Estimated by a model fitted to DFT

crystal & functional & remark & work of separation W_sep [J/m^2] \\
\hline
film of α-ZnAl₂S₄(111) on trigonal Nd₂O₂S(0001) & surrogate r²SCAN+rVV10 & - & 1.2 \\
film of D8m V₅Si₃(110) on pyrite-type RuTe₂(100) & surrogate r²SCAN+rVV10 & this method failed a lab check: work of separation & 2.4 \\
film of cubic TmMg(100) on α-Ta(110) & surrogate r²SCAN+rVV10 & - & 3 \\
film of orthorhombic MoP₂(010) on fcc Pb(100) & surrogate r²SCAN+rVV10 & - & 1 \\
film of D88 Ti₅Si₃(10-10) on tetragonal ZrH₂(101) & surrogate r²SCAN+rVV10 & - & 3.1 \\
film of cubic VH₂(110) on monoclinic XeF₄(10-2) & surrogate r²SCAN+rVV10 & this method failed a lab check: work of separation & 4.4 \\
film of cubic Mo₃Ga(111) on orthorhombic Ca₃GeO(011) & surrogate r²SCAN+rVV10 & this method failed a lab check: work of separation & 2.8 \\
Ta(110)/CrB-type TaB(101) & surrogate r²SCAN+rVV10 & this method has passed no lab check, and failed one on pairs that react & 4.8 \\
film of B1 KI(110) on orthorhombic K₂S₃(010) & surrogate r²SCAN+rVV10 & - & 0.3 \\
film of bcc K(110) on cubic Nb₃Sn(111) & surrogate r²SCAN+rVV10 & - & 0.9 \\
film of cubic LaS(100) on cubic GeTe(110) & surrogate r²SCAN+rVV10 & this method failed a lab check: work of separation & 1.1 \\
film of rhombohedral PdCoO₂(01-15) on AlB2-type YbSi₂(11-20) & surrogate r²SCAN+rVV10 & - & 3.1 \\